Estimates for ideal, clean interfaces

* film of TiSe2(0001) [P-3m1] on Cu2O(111) [Pn-3m]: ML-estimated r2SCAN+rVV10 (remark: this method failed a lab check: work of separation) work of separation 0.76 J/m²
* film of TiO(201) [C2/m] on BaSnO3(110) [Pm-3m]: ML-estimated r2SCAN+rVV10 (remark: this method failed a lab check: work of separation) work of separation 3.32 J/m²
* Pca21 HfO2(100) on Pca21 ZrO2(110): ML-estimated r2SCAN+rVV10 work of separation 2.37 J/m²
* film of LaN(100) [Fm-3m] on ZnS(100) [F-43m]: ML-estimated r2SCAN+rVV10 work of separation 1.55 J/m²
* VB(111) (CrB structure) with a Cr(110) overlayer: ML-estimated r2SCAN+rVV10 (remark: this method has passed no lab check, and failed one on pairs that react) work of separation 4.77 J/m²
* film of Co2AlSi2(0001) [P-3m1] on YGe3(010) [Cmcm]: ML-estimated r2SCAN+rVV10 work of separation 2.52 J/m²
* film of ZnAl2Te4(100) [I-4] on CuCl(100) [F-43m]: ML-estimated r2SCAN+rVV10 work of separation 1.01 J/m²
* Pm-3m PrMg(110) on P63/mmc K3P(0001): ML-estimated r2SCAN+rVV10 (remark: this method failed a lab check: work of separation) work of separation 0.35 J/m²
* film of SrMg(100) [Pm-3m] on KMgH3(100) [Pm-3m]: ML-estimated r2SCAN+rVV10 (remark: this method failed a lab check: work of separation) work of separation 0.57 J/m²
* B-terminated NbB2(0001) (aluminium diboride structure) with a Cu(001) overlayer: ML-estimated r2SCAN+rVV10 (remark: this method has passed no lab check, and failed one on pairs that react) work of separation 3.47 J/m²
* ReB2(11−20) (rhenium diboride structure) with a Zr(0001) overlayer: ML-estimated r2SCAN+rVV10 (remark: this method has passed no lab check, and failed one on pairs that react) work of separation 5.28 J/m²
* Pm-3m Ca3SnO(110) on Fm-3m LiI(110): ML-estimated r2SCAN+rVV10 work of separation 0.61 J/m²
* Pm-3m Cu3Au(100) on Fm-3m Ni(100): ML-estimated r2SCAN+rVV10 work of separation 3.99 J/m²
* P4/mmm SrNb4O6(001) on Pm-3m TbHg(100): ML-estimated r2SCAN+rVV10 work of separation 2.32 J/m²
* P6322 Ni3N(0001) on Fm-3m Li2S(111): ML-estimated r2SCAN+rVV10 (remark: this method failed a lab check: work of separation) work of separation 1 J/m²
* MgO(110) (rock salt structure) with a Ga(010) overlayer: ML-estimated r2SCAN+rVV10 (remark: this method failed a lab check: a work of adhesion's change between two substrates) work of separation 1.25 J/m²